Formula	Space group	Method	Electron mass (along c) [m_e]
Ga2CaSiO6	C2/c, monoclinic	ML-r²SCAN	0.40
In3AgK2F12	R-3m, rhombohedral	ML-r²SCAN	0.61
LiTl2AsCl6	R-3, rhombohedral	ML-r²SCAN+rVV10	0.76
AgTaO7Se2	Cmcm, orthorhombic	ML-r²SCAN+rVV10	0.81
Ti3Br7Cl	Cm, monoclinic	ML-r²SCAN+U+rVV10	9.6
Pb4GeS5	I4, tetragonal	ML-r²SCAN	0.284
NiAg8H16Pt3	P2221, orthorhombic	ML-r²SCAN	0.57
MgGe2MnTe4	Pmm2, orthorhombic	ML-r²SCAN+rVV10	0.69